compound, symmetry, theory, estimated bandgap [eV]
NaFeTi3O8, Cm, ML-DFT-HSE06, 3.75
Nb21BaTe33, "P4/mmm, no. 123", ML-DFT-HSE06, 0.00
CaY2TeO6, P1, ML-DFT-HSE06, 3.70
Ba8AsPF10, "Pm, no. 6", ML-DFT-HSE06, 2.18